At the ML-r2SCAN+rVV10 level, the (110) surface of RbS2Br in C2221 shows a surface energy of 0.2 J/m².